# Predictions of a model fitted to DFT for materials that may not exist

[ML-DFT (r2SCAN)] Ra2AuInO4 (P4/mmm): electron effective mass = 0.44 electron masses